Wherever a method is named below, the value is a machine-learned estimate of what it would give, not a calculation or measurement. Some random noise has been added.

The short answer is that the ML-estimated HSE06 binding energy (neutral pair relative to its separate neutral parts, positive if bound) for a pair of adjacent defects in monolayer MoS2 comprising an added W atom on top of the layer and vanadium at a site normally held by Mo is 1.3 eV.
For an extra H atom between lattice sites with Cl at a site normally held by N as its nearest neighbour in AlN (P63mc), the ML-estimated HSE06 neutral-state binding energy is 0.8 eV.
Question: For the first-neighbour pair formed by Ni substituting for Mo and an adsorbed Cl atom in monolayer MoSe2 (remark: all defects neutral), what is the pairwise binding energy in ML-estimated HSE06? Answer: 1.7 eV.
[ML-estimated r2SCAN] The relaxed interfacial work of separation for Ir(001) in contact with scheelite-type LiYF4(112) across an interface containing 7.5 atoms of P per square nanometre (remark: not checked against measurements) is 0.03 J/m².
For a system consisting of substitutional Mg in the interfacial region of In/Si(110) (remark: an idealized interface), the ML-estimated r2SCAN segregation energy (energy change on moving the dopant from inside the semiconductor to its most stable interface site) is -2.1 eV.
The ML-estimated HSE06 binding energy (separated minus paired, all defects neutral) for the 1NN complex of interstitial W with the La-on-Si substitution in HfSiO4 (I41/amd) is 7.0 eV.
For the nearest-neighbour pair of one C atom in place of a host O atom and one Nb atom in place of a host Si atom in hafnon, HfSiO4, the neutral binding energy (referenced to the two isolated neutral defects, positive if pairing is favoured) expected from ML-estimated HSE06 is 4.1 eV.
Method: ML-estimated HSE06; property: neutral-pair binding energy; structure: the 1NN complex of one H atom in an interstitial position with one In atom in place of a host Ge atom in germanium; value: 1.4 eV.
With exchange and correlation described by ML-estimated r2SCAN, the segregation energy (final minus initial energy as the dopant leaves the semiconductor interior for the best interface site) for a single Co interstitial at the Si(110) face beneath a layer of Hf (remark: an idealized interface) is -2.42 eV.
